Machine-learning estimates for real and hypothetical materials:

the (101) IrPt3 surface (I4/mcm, tetragonal) was studied in ML-r²SCAN, where its adsorption energy of H by r2SCAN equals -0.6 eV.

Within ML-r2SCAN+rVV10, the (101) Ba8MoO32Sr7 surface (P1, triclinic) is found to have a surface energy of 0.6 J/m2.

K15Mn2Se19 (P-3m1, trigonal) was studied in ML-HSE06, where its predicted band gap equals 0.2 eV.

Os(0001) in contact with ZrO2(101) (tetragonal zirconia structure) was studied in ML-r2SCAN+rVV10 (remark: this method failed a lab check), where its work of separation equals 1.6 J/m².

Within ML-r²SCAN, the (110) Mo2Tc3VW surface (P4/mmm, tetragonal) is found to have a work function of 4.7 eV.

Within ML-r²SCAN, Ga2AsSb(001) covered by Ti2Pd3 is found to have an interface energy of 0.3 J/m².

the (110) CuGeMo surface (I4mm, tetragonal) was studied in ML-r²SCAN, where its work function equals 4.5 eV.

Within an ML model of a dielectric-dependent hybrid with spin–orbit coupling, the SrxCa1−xTiO3 (x = 0.5)/NaNbO3 heterojunction on a (001) KTaO3 substrate (remark: this method failed a lab check) is found to have a hole barrier from the first layer into the second of 0.1 eV.

the (102) Ge2O12PdSe4 surface (P21/c, monoclinic) (from the bulk band edges) was studied in ML-HSE06, where its ionization energy equals 7.5 eV.

Within ML-r2SCAN+rVV10 with HSE06 band edges, Pd(001) in contact with K-terminated KMgF3(001) (cubic perovskite structure) is found to have an electron barrier of 5.7 eV.

Within ML-r2SCAN with HSE06's shift, Zr0.39Hf0.32Al0.29O1.855 glass (remark: a learned potential made the glass; this method failed a lab check) is found to have a predicted Tauc gap of 5.3 eV.

Zn0.52Ge0.26W0.17In0.05O1.625 glass was studied in ML-r2SCAN with HSE06's shift (remark: a learned potential made the glass; this method failed a lab check), where its predicted Tauc gap equals 3.9 eV.

the (31-2) Sr3Te8Y4 surface (C2/m, monoclinic) was studied in ML-RPBE, where its adsorption energy of N by RPBE equals 0.5 eV.

Within ML-r2SCAN with HSE06's shift, amorphous La61Ti23Zr16 oxide (remark: a learned potential made the glass; this method failed a lab check) is found to have a predicted Tauc gap of 4.7 eV.

Within ML-r²SCAN, Pd3Pt2V (Cmmm, orthorhombic) is found to have a shear modulus of 82 GPa.

Within ML-r2SCAN+rVV10 with HSE06 band edges, Fm-3m RbH(100) on I4/mcm TlInSe2(110) is found to have a valence offset (film less substrate) of -0.7 eV.

the (010) βII-Li2O4SiZn surface was studied in ML-r2SCAN+U, where its ionization energy equals 6.3 eV.

Within ML-r²SCAN, Pt2Ga2Sn (P-3m1) is found to have a shear modulus of 38 GPa.

amorphous Ga20Ge23Te19Se38 was studied in an ML model of a learned potential, where its density equals 4.8 g/cm³.

InAs(001) covered by TaRu was studied in ML-r2SCAN with HSE06 band edges (remark: this method failed a lab check), where its electron barrier equals -0.4 eV.

Ge2Pd5Rh7Ti8 (Pbam, orthorhombic) was studied in ML-r²SCAN, where its formation energy equals -0.8 eV/atom.

Within ML-r2SCAN+rVV10 with HSE06 band edges, Au(001) in contact with GaPO4(01−12) (berlinite structure) is found to have an electron barrier of 2.8 eV.

Within ML-r2SCAN with HSE06's shift, amorphous Al54Fe25Zr21 oxynitride with 50% N (remark: a learned potential made the glass; this method failed a lab check) is found to have a predicted Tauc gap of 3.4 eV.

Ge(110) covered by ZrN was studied in ML-r2SCAN with HSE06 band edges (remark: this method failed a lab check), where its electron barrier equals 0.7 eV.